Estimates, from a fitted model

In the case of MnTi₄RbKSe₁₀, the room-temperature ML-estimated volume per atom is 25.9 Å³.

The room-temperature ML-estimated electrical resistivity in La₀.₃₅Lu₀.₆₅As is 88 μΩ cm.